Estimates, from a fitted model

Columns: ML-estimated photoelectric threshold [electron volts]; ML-estimated band gap [electron-volts]; ML-estimated formation enthalpy [eV atom⁻¹]; ML-estimated Debye temperature θ_D [K]
Cs3As2I9: 5.75 2.0 -0.9 112
Li2KSb: 3.24 1.5 -0.64 271
rhombohedral MoCl6 (space group R-3, No. 148): 8.01 2.0 -0.9 173
Al0.9In0.1N: 6.49 5.0 -1.5 820
Cs3In2I9: 6.20 2.3 -1.2 102
Gd3Cr3CdO10: 5.48 3.1 -3.0 473
PdPS3: 6.25 2.0 -0.37 191
Ca3As2: 3.85 1.6 -1.3 296